These calculated values have been blurred a little, so none is exact

ordered Hf0.5Zr0.5O2 (Pc, No. 7), Ti(Hf)–Al(Hf) center, ordered alloy structure by approximate HSE06 hybrid DFT (remark: Al_Hf–Ti_Hf can rearrange into a lower defect) → binding energy for (Al(Hf)-Ti(Hf))^3- formed from Al(Hf)^- + Ti(Hf)^2- (energy released on pairing) -0.76 eV
silicon, H(i)–Pt(Si) center by approximate HSE06 hybrid DFT → binding energy for (Pt(Si)-H(i))^0 formed from Pt(Si)^- + H(i)^+ (energy released on pairing) 1.55 eV
gallium arsenide, H(i)–B(Ga) center by approximate HSE06 hybrid DFT → binding energy for Fermi energy at the valence band edge (energy released on pairing) 0.31 eV